ML estimates for materials that may not exist (not calculations)

According to ML-r²SCAN+rVV10 with HSE06 band edges, monolayer GaTe on TaN(110) (remark: this method failed a lab check) has an Ec − EF at the interface of 0.66 eV.
At the ML-r²SCAN+rVV10 with HSE06 band edges level, 1L-GeS contacted by Ag(110) (remark: this method failed a lab check) shows an Ec − EF at the interface of 0.79 eV.
At the ML-r²SCAN+rVV10 with HSE06 band edges level, monolayer GaS on Ir(100) (remark: this method failed a lab check) shows an Ec − EF at the interface of 1.04 eV.
According to ML-r²SCAN+rVV10 with HSE06 band edges, monolayer h-BN on NiSi2(110) (remark: this method failed a lab check) has an Ec − EF at the interface of 3.38 eV.
At the ML-r²SCAN+rVV10 with HSE06 band edges level, monolayer MoTe2 on In(001) (remark: this method failed a lab check) shows an Ec − EF at the interface of 0.46 eV.
According to ML-r²SCAN+rVV10 with HSE06 band edges, 1L-Bi₂Te₃ contacted by Ti(10-11) (remark: this method failed a lab check) has an Ec − EF at the interface of -0.61 eV.
At the ML-r²SCAN+rVV10 with HSE06 band edges level, 1L-ZrS₂ contacted by HfN(100) (remark: this method failed a lab check) shows an Ec − EF at the interface of 0.32 eV.
At the ML-r²SCAN+rVV10 with HSE06 band edges level, 1L-GaSe contacted by NbSe₂ (remark: this method failed a lab check) shows an Ec − EF at the interface of 2.16 eV.
According to ML-r²SCAN+rVV10 with HSE06 band edges, monolayer MoS2 on TiC(100) (remark: this method failed a lab check) has an Ec − EF at the interface of 0.49 eV.
According to ML-r²SCAN+rVV10 with HSE06 band edges, 1L-MoTe₂ contacted by Al(100) (remark: this method failed a lab check) has an Ec − EF at the interface of 0.63 eV.
At the ML-r²SCAN+rVV10 with HSE06 band edges level, monolayer Bi2Te3 on Au(111) (remark: this method failed a lab check) shows an Ec − EF at the interface of -0.60 eV.
According to ML-r²SCAN+rVV10 with HSE06 band edges, 1L-ZrSe₂ contacted by PtTe (remark: this method failed a lab check) has an Ec − EF at the interface of 0.24 eV.
According to ML-r²SCAN+rVV10 with HSE06 band edges, monolayer WSSe (Se side down) on Os(0001) (remark: this method failed a lab check) has an Ec − EF at the interface of 0.96 eV.
At the ML-r²SCAN+rVV10 with HSE06 band edges level, 1L-WSi₂N₄ contacted by Cu(110) (remark: this method failed a lab check) shows an Ec − EF at the interface of 0.46 eV.
At the ML-r²SCAN+rVV10 with HSE06 band edges level, 1L-PdS₂ contacted by Fe(110) (remark: this method failed a lab check) shows an Ec − EF at the interface of 0.92 eV.
At the ML-r²SCAN+rVV10 with HSE06 band edges level, 1L-MoSi₂N₄ contacted by NbN(100) (remark: this method failed a lab check) shows an Ec − EF at the interface of -0.15 eV.
According to ML-r²SCAN+rVV10 with HSE06 band edges, 1L-PtS₂ contacted by Cu₃Au(111) (remark: this method failed a lab check) has an Ec − EF at the interface of 0.96 eV.
At the ML-r²SCAN+rVV10 with HSE06 band edges level, monolayer BiOCl on NiSi2(110) (remark: this method failed a lab check) shows an Ec − EF at the interface of -0.07 eV.
According to ML-r²SCAN+rVV10 with HSE06 band edges, 1L-InSe contacted by W(110) (remark: this method failed a lab check) has an Ec − EF at the interface of 1.05 eV.
According to ML-r²SCAN+rVV10 with HSE06 band edges, 1L-α-In₂Se₃ (tetrahedral In down) contacted by Mg(0001) (remark: this method failed a lab check) has an Ec − EF at the interface of 0.07 eV.
At the ML-r²SCAN+rVV10 with HSE06 band edges level, monolayer GaTe on Pb(100) (remark: this method failed a lab check) shows an Ec − EF at the interface of 0.49 eV.
At the ML-r²SCAN+rVV10 with HSE06 band edges level, monolayer Bi2Te3 on Zn(10-10) (remark: this method failed a lab check) shows an Ec − EF at the interface of -0.64 eV.
According to ML-r²SCAN+rVV10 with HSE06 band edges, 1L-MoSSe (Se side down) contacted by Ir(111) (remark: this method failed a lab check) has an Ec − EF at the interface of 1.02 eV.
According to ML-r²SCAN+rVV10 with HSE06 band edges, 1L-MoTe₂ contacted by ZrSiS (remark: this method failed a lab check) has an Ec − EF at the interface of 1.06 eV.
According to ML-r²SCAN+rVV10 with HSE06 band edges, 1L-MoSe₂ contacted by Pb(100) (remark: this method failed a lab check) has an Ec − EF at the interface of 0.52 eV.
According to ML-r²SCAN+rVV10 with HSE06 band edges, 1L-GeS contacted by Zn(10-10) (remark: this method failed a lab check) has an Ec − EF at the interface of 0.94 eV.
At the ML-r²SCAN+rVV10 with HSE06 band edges level, 1L-PtS₂ contacted by TiC(100) (remark: this method failed a lab check) shows an Ec − EF at the interface of 0.72 eV.
According to ML-r²SCAN+rVV10 with HSE06 band edges, monolayer InSe on Pd(110) (remark: this method failed a lab check) has an Ec − EF at the interface of 0.66 eV.
According to ML-r²SCAN+rVV10 with HSE06 band edges, monolayer GeS on TaN(110) (remark: this method failed a lab check) has an Ec − EF at the interface of 1.22 eV.
At the ML-r²SCAN+rVV10 with HSE06 band edges level, 1L-GeS contacted by Pt(111) (remark: this method failed a lab check) shows an Ec − EF at the interface of 1.17 eV.
At the ML-r²SCAN+rVV10 with HSE06 band edges level, monolayer antimonene on ZrN(100) (remark: this method failed a lab check) shows an Ec − EF at the interface of 0.52 eV.
According to ML-r²SCAN+rVV10 with HSE06 band edges, 1L-SnS contacted by ZrTe₂ (remark: this method failed a lab check) has an Ec − EF at the interface of 1.76 eV.